Predictions of a model fitted to DFT for materials that may not exist (not first-principles results)

Within ML-r2SCAN with HSE06 band edges, La on Ca's site in Ca2ScSbO6 [P21/c] (in the growth that favours it most) (remark: further charges may be stable) is found to have an E_form (EF at midgap) of -0.35 eV. Yttrium at the cadmium position (Y_Cd) in CdS (cadmium(II) sulfide) [F-43m] (growth conditions giving the lowest defect formation energy) was studied in ML-r2SCAN with HSE06 band edges (remark: further charges may be stable), where its E_form (EF at midgap) equals 0.20 eV. Within ML-r2SCAN with HSE06 band edges, aluminum at the zinc position (Al_Zn) in ZnSiP2 (zinc silicon diphosphide) [I-42d] (growth conditions giving the lowest defect formation energy) (remark: further charges may be stable) is found to have an E_form (EF at midgap) of -0.01 eV. Within ML-r2SCAN+rVV10 with HSE06 band edges, a magnesium interstitial (Mg_i) in ZnIn2P4 [R3] (growth conditions giving the lowest defect formation energy) (remark: further charges may be stable) is found to have an E_form (EF at midgap) of 1.43 eV. A tellurium antisite on the iron site (Te_Fe) in K2FeTe2 [Ibam] (growth conditions giving the lowest defect formation energy) was studied in ML-r2SCAN with HSE06 band edges (remark: further charges may be stable), where its E_form (EF at midgap) equals 1.54 eV. A fluorine vacancy (V_F) in NaTlZrF6 [P-31c] (growth conditions giving the lowest defect formation energy) was studied in ML-r2SCAN with HSE06 band edges (remark: further charges may be stable), where its E_form (EF at midgap) equals 1.03 eV. An oxygen interstitial (O_i) in Be2ZnTe2Se [Cmc21] was studied in an ML model of the study of a defect (r2SCAN+rVV10, against HSE06's band edges) (remark: further charges may be stable), where its defect formation energy for a midgap Fermi level, minimized over the allowed atomic chemical potentials equals 2.59 eV. Within ML-r2SCAN+rVV10 with HSE06 band edges, interstitial Se in KHfAsSe [R3m] (in the growth that favours it most) (remark: further charges may be stable) is found to have an E_form (EF at midgap) of 2.34 eV. Chromium at the indium position (Cr_In) in ordered CuIn0.5Al0.5S2 [I-42m] (growth conditions giving the lowest defect formation energy) was studied in ML-r2SCAN with HSE06 band edges (remark: further charges may be stable), where its E_form (EF at midgap) equals 0.87 eV. A hydrogen interstitial (H_i) in ordered AlAs0.5P0.5 [P-4m2] was studied in an ML model of the study of a defect (r2SCAN, against HSE06's band edges) (remark: further charges may be stable), where its defect formation energy for a midgap Fermi level, minimized over the allowed atomic chemical potentials equals 1.87 eV. Antimony at the sulfur position (Sb_S) in PtGeS [Pca21] (growth conditions giving the lowest defect formation energy) was studied in ML-r2SCAN with HSE06 band edges (remark: further charges may be stable), where its E_form (EF at midgap) equals 1.08 eV. Within ML-r2SCAN with HSE06 band edges, F on O's site in Bi2Se2O5(SeO3)2 [P21/c] (in the growth that favours it most) (remark: further charges may be stable) is found to have an E_form (EF at midgap) of 0.74 eV. Within ML-r2SCAN with HSE06 band edges, Se vacancy in Ag2BeSnSe4 [I-4] (in the growth that favours it most) (remark: further charges may be stable) is found to have an E_form (EF at midgap) of 1.29 eV. A native barium interstitial (Ba_i) in BaCdO2 [Pnma] (growth conditions giving the lowest defect formation energy) was studied in ML-r2SCAN with HSE06 band edges (remark: further charges may be stable), where its E_form (EF at midgap) equals 4.29 eV. Within an ML model of the study of a defect (r2SCAN, against HSE06's band edges), silicon at the boron position (Si_B) in AgHg2BS4 [Pmn21] (remark: further charges may be stable) is found to have a defect formation energy for a midgap Fermi level, minimized over the allowed atomic chemical potentials of -0.03 eV. Interstitial B in AgIn3P2Se2 [P-4m2] (in the growth that favours it most) was studied in ML-r2SCAN+rVV10 with HSE06 band edges (remark: further charges may be stable), where its E_form (EF at midgap) equals 3.22 eV. Within ML-r2SCAN+rVV10 with HSE06 band edges, an antimony vacancy (V_Sb) in Ca3Y2Sb4 [P41] (growth conditions giving the lowest defect formation energy) (remark: further charges may be stable) is found to have an E_form (EF at midgap) of 1.09 eV. Within ML-r2SCAN with HSE06 band edges, a platinum interstitial (Pt_i) in ZnRh2Se4 [Fd-3m] (growth conditions giving the lowest defect formation energy) (remark: further charges may be stable) is found to have an E_form (EF at midgap) of 2.20 eV. Cobalt at the nickel position (Co_Ni) in half-Heusler TmNiSb (growth conditions giving the lowest defect formation energy) was studied in ML-r2SCAN+rVV10 with HSE06 band edges (remark: further charges may be stable), where its E_form (EF at midgap) equals 0.42 eV. Within an ML model of the study of a defect (r2SCAN, against HSE06's band edges), carbon at the gallium position (C_Ga) in Ga2Mo3O12 (gallium(III) molybdate) [P21/c] (remark: further charges may be stable) is found to have a defect formation energy for a midgap Fermi level, minimized over the allowed atomic chemical potentials of 1.45 eV. Molybdenum at the vanadium position (Mo_V) in MgV2O6 (magnesium metavanadate) [Pbcn] (growth conditions giving the lowest defect formation energy) was studied in ML-r2SCAN with HSE06 band edges (remark: further charges may be stable), where its E_form (EF at midgap) equals -0.70 eV. Within an ML model of the study of a defect (r2SCAN, against HSE06's band edges), potassium at the barium position (K_Ba) in Ba2CrO5 [C2/m] (remark: further charges may be stable) is found to have a defect formation energy for a midgap Fermi level, minimized over the allowed atomic chemical potentials of 0.63 eV. A hydrogen interstitial (H_i) in RuPSe [P21/c] (growth conditions giving the lowest defect formation energy) was studied in ML-r2SCAN with HSE06 band edges (remark: further charges may be stable), where its E_form (EF at midgap) equals 1.44 eV. Within ML-r2SCAN with HSE06 band edges, arsenic at the silicon position (As_Si) in SiO2 (silicon(IV) oxide) [I-42d] (growth conditions giving the lowest defect formation energy) (remark: further charges may be stable) is found to have an E_form (EF at midgap) of 1.58 eV.